Machine-learning estimates, not calculations

compound	symmetry	case	method	remark	result
ZrSiO4	I41/amd	interstitial Ta (Ta(i)) diffusion, zircon-type, net charge +5	surrogate r²SCAN	-	migration barrier 1.05 eV
C	Fd-3m	substitutional Mg atom complexed with a substitutional Zn atom	ML-predicted HSE	shallow levels aren't counted	(2-/-) double acceptor level above the valence band 4.11 eV
4H-SiC	P63mc	Ga on C's site next to Sc on Si's site	ML-predicted HSE	-	complex binding energy (Ga(C)[2+] + Sc(Si)[0] → (Ga(C)–Sc(Si))[2+], positive means attraction) 1.53 eV
2H-MoS2	-	substitutional Mg impurity at the Mo site complexed with a substitutional Nb impurity at the Mo site	ML-predicted HSE	shallow levels aren't counted	(4-/3-) transition level above the valence band 1.37 eV
diamond cubic Si	-	substitutional Ag atom complexed with interstitial Si	ML-estimated HSE	-	complex binding energy (n-type limit, EF = Ec, positive means attraction) 2.77 eV
o-HfO2	Pca21	substitutional Sn impurity at the Hf site complexed with interstitial O	surrogate HSE	-	complex binding energy (Sn(Hf)[0] + O(i)[2-] → (Sn(Hf)–O(i))[2-], positive means attraction) 0.2 eV
wurtzite BeO	-	substitutional F impurity at the O site complexed with a substitutional P impurity at the Be site	ML-estimated HSE	-	complex binding energy (F(O)[+] + P(Be)[+] → (F(O)–P(Be))[2+], positive means attraction) -0.3 eV
ZnGaInO4	P2/m	interstitial Sc (Sc(i)) diffusion, ordered crystalline, triply positive	ML-estimated r²SCAN	-	migration barrier 1.42 eV
beta-Si3N4	-	substitutional In impurity at the Si site complexed with a substitutional Sn impurity at the Si site	ML-predicted HSE	-	complex binding energy (In(Si)[+] + Sn(Si)[0] → (In(Si)–Sn(Si))[+], positive means attraction) 0.01 eV
ZnTe	F-43m	W migration by the interstitial mechanism, zinc-blende, charge 0	ML-HSE	-	migration barrier 1.29 eV
rutile SnO2	-	substitutional S impurity at the O site complexed with K in an interstitial position	ML-predicted HSE	-	complex binding energy (S(O)[2+] + K(i)[+] → (S(O)–K(i))[3+], positive means attraction) -0.45 eV
hexagonal La2O3	-	substitutional Hf impurity at the La site complexed with Cu in an interstitial position	estimated HSE	shallow levels aren't counted	(2-/0) transition level below the conduction band 0.33 eV
zinc-blende SiGe	F-43m	Al on Si's site next to Zn on Si's site, an ordered alloy	ML-estimated HSE	-	complex binding energy (Al(Si)[-] + Zn(Si)[2-] → (Al(Si)–Zn(Si))[3-], positive means attraction) -0.6 eV
diamond-cubic Ge	-	substitutional Ga atom complexed with a substitutional Te atom	surrogate HSE	-	complex binding energy (Ga(Ge)[-] + Te(Ge)[2+] → (Ga(Ge)–Te(Ge))[+], positive means attraction) 0.83 eV
monoclinic ZrO2	-	substitutional Mg impurity at the Zr site complexed with a Zr monovacancy	ML-predicted HSE	-	complex binding energy (Mg(Zr)[2-] + V(Zr)[0] → (Mg(Zr)–V(Zr))[2-], positive means attraction) 0.6 eV
hexagonal GeO2	-	substitutional As impurity at the O site complexed with a substitutional Ti impurity at the Ge site	ML-estimated HSE	-	complex binding energy (EF = Ev + Eg/2, positive means attraction) 0.18 eV
rhombohedral AlLaO3	-	substitutional Ga impurity at the La site complexed with a substitutional Sr impurity at the Al site	surrogate HSE	-	complex binding energy (Ga(La)[0] + Sr(Al)[+] → (Ga(La)–Sr(Al))[+], positive means attraction) 1.37 eV
wurtzite GaN	-	substitutional P impurity at the N site complexed with a substitutional Sn impurity at the Ga site	ML-HSE	-	complex binding energy (neutral defects, positive means attraction) -0.06 eV
Sc2O3	Ia-3	interstitial Br (Br(i)) diffusion, bixbyite, singly negative	estimated r²SCAN	-	migration barrier 1.68 eV
zinc-blende InP	F-43m	B on In's site next to Be on In's site	surrogate HSE	-	complex binding energy (neutral defects, positive means attraction) -0.16 eV
hafnon (HfSiO4)	-	substitutional Al impurity at the Si site complexed with a substitutional Ta impurity at the Si site	ML-estimated HSE	-	complex binding energy (Al(Si)[-] + Ta(Si)[+] → (Al(Si)–Ta(Si))[0], positive means attraction) 0.35 eV
corundum (Al2O3)	-	substitutional Li impurity at the Al site complexed with a substitutional Na impurity at the Al site	ML-HSE	-	complex binding energy (Li(Al)[0] + Na(Al)[0] → (Li(Al)–Na(Al))[0], positive means attraction) 1.8 eV
cubic AlAs	-	substitutional Sr impurity at the Al site complexed with N in an interstitial position	ML-estimated HSE	shallow levels aren't counted	(-/0) acceptor level below the conduction band 1.08 eV
Ag	Fm-3m	Zr–vacancy pair moving on the Ag sublattice, fcc	surrogate r²SCAN	-	migration barrier 0.74 eV